Estimated by a model fitted to DFT

ML-hybrid DFT (HSE06) gives the Sn_La–Mg_Al complex in rhombohedral lanthanum aluminate (remark: shallow levels aren't counted) a donor level (+/0) above Ev of 0.31 eV.

ML-predicted DFT (r2SCAN) predicts that Co interstitial migration in tetragonal zirconia (P4₂/nmc, no. 137) (neutral charge state) has a migration barrier of 1.56 eV.

surrogate hybrid DFT (HSE06) predicts that the Mo_B–Hf_B complex in boron nitride (F4̄3m, no. 216) has a pair binding energy (Hf_B (q = 0) + Mo_B (q = -1) -> (Hf_B-Mo_B) (q = -1), energy released on pairing) of 2 eV.

surrogate hybrid DFT (HSE06) predicts that Be on Al's site next to Zn on Al's site in α-Al2O3 (R-3c) has a pair binding energy (Be_Al (q = 0) + Zn_Al (q = 0) -> (Be_Al-Zn_Al) (q = 0), energy released on pairing) of 0.56 eV.

ML-estimated hybrid DFT (HSE06) gives the Sr_Ga–C_N complex in gallium nitride (remark: shallow levels aren't counted) a double acceptor level (-/2-) above Ev of 2.38 eV.

ML-hybrid DFT (HSE06) predicts that Cu on Zr's site next to Sr on Hf's site in HfZrO4 (Pc) (an ordered alloy) has a pair binding energy (Cu_Zr (q = -2) + Sr_Hf (q = -2) -> (Cu_Zr-Sr_Hf) (q = -4), energy released on pairing) of -0.13 eV.

ML-DFT (r2SCAN) gives Br interstitial migration in zinc-blende ZnS (F4̄3m, no. 216) (3+ charge state) a migration barrier of 1.11 eV.

ML-estimated DFT (r2SCAN) gives H interstitial migration in β-gallium oxide (C2/m, no. 12) (1- charge state) a migration barrier of 1.03 eV.

surrogate hybrid DFT (HSE06) gives the Hᵢ–Sb_Zn complex in zinc oxide a pair binding energy (Sb_Zn (q = +1) + Hᵢ (q = +1) -> (Sb_Zn-Hᵢ) (q = +2), energy released on pairing) of -0.27 eV.

ML-hybrid DFT (HSE06) gives the Sc_C–Cl_Si complex in 4H-silicon carbide a pair binding energy (Cl_Si (q = +2) + Sc_C (q = +1) -> (Cl_Si-Sc_C) (q = +3), energy released on pairing) of 1.96 eV.

ML-predicted hybrid DFT (HSE06) gives the Crᵢ–K_Ge complex in alpha-quartz germanium dioxide a pair binding energy (K_Ge (q = -3) + Crᵢ (q = +1) -> (K_Ge-Crᵢ) (q = -2), energy released on pairing) of 3.13 eV.

estimated DFT (r2SCAN) predicts that Cr interstitial migration in magnesium oxide (neutral charge state) has a migration barrier of 0.36 eV.

estimated hybrid DFT (HSE06) gives the V_Ga–Na_Zn complex in IGZO (P2/m, no. 10) (an ordered alloy) a pair binding energy (Na_Zn (q = -1) + V_Ga (q = -2) -> (Na_Zn-V_Ga) (q = -3), energy released on pairing) of -0.34 eV.

estimated hybrid DFT (HSE06) predicts that the Mn_Al–Hf_Al complex in aluminum nitride (remark: shallow levels aren't counted) has a donor level (+/0) below Ec of 3.85 eV.

ML-estimated hybrid DFT (HSE06) predicts that Al on Ga's site next to C on As's site in zinc-blende GaAs (F-43m) has a pair binding energy (Fermi level at the valence band maximum, energy released on pairing) of 0.07 eV.

ML-DFT (r2SCAN) predicts that Sb migration by the interstitial mechanism in TiO2 (P42/mnm) (rutile, charge -1) has a migration barrier of 1.15 eV.